Cu2IrZn (space group P4/mmm) by ML-r²SCAN => v$_t$ 2.34 km s⁻¹
Rb$_2$In$_2$Bi$_2$O$_7$ (rubidium indium bismuth oxide) (space group P$\bar{3}$1m, #162) by ML-r2SCAN shifted to the HSE06 gap => α$_{dir}$(589 nm) 0.0 per μm
HfMgS$_3$ (hafnium magnesium sulfide) (space group Pnma, #62), temp. 300 K by ML-r2SCAN+rVV10 => percent of heat-carrying phonon scattering due to four-phonon processes 8.2
In$_3$GaMo$_6$AsRh (space group Pmma, #51) by ML-r²SCAN => interband ε$_2$ at 5 eV 11.2
La2O3 (space group P-3m1) by ML-r²SCAN => m$_h$* (ab plane) 2.33 mₑ
C$_4$H$_{14}$I$_6$N$_2$Sb (space group P2$_1$/c, #14) by ML-r2SCAN+rVV10 shifted to the HSE06 gap => energy at which direct absorption first reaches 1 per micrometre 2.37 eV
NbHfZr$_2$N$_4$ (niobium hafnium zirconium nitride) (space group R$\bar{3}$m, #166) by ML-r²SCAN => N(E$_F$) 0.338 per eV per atom
N$_2$H$_6$I$_2$ (space group P2$_1$/c, #14) by ML-r2SCAN+rVV10 shifted to the HSE06 gap => long-wavelength limit of the optical refractive index n$_∞$ 1.92